1. Ag2F6Pt (No. 12): ML-r²SCAN wavenumber of the highest-lying longitudinal polar phonon 608 cm⁻¹
2. AgTlTe2 (I-42d): ML-r²SCAN+rVV10 vibrational free energy at 50 K 13.4 meV atom⁻¹
3. AgKMnO10Si4 (No. 2): ML-r²SCAN+U and HSE06 electronic polarisability 18.9 Å³ per formula unit
4. Ba2HgO6Sb (No. 225): ML-r²SCAN+rVV10 ε″(633 nm) 0.8
5. AgMgZn2 (No. 99): ML-r²SCAN luminous transmittance T_lum for a 10 nm thin film 14.3 %
6. AlCo2O4 (No. 12): ML-r²SCAN+U maximum sphere-projected spin moment 2.36 μ_B
7. Ba2N3NiTh (No. 215): ML-r²SCAN Debye characteristic temperature from the first moment of the phonon spectrum 426 K
8. AuMg7Pt2 (No. 156): ML-r²SCAN L* (CIELAB colour) 89.2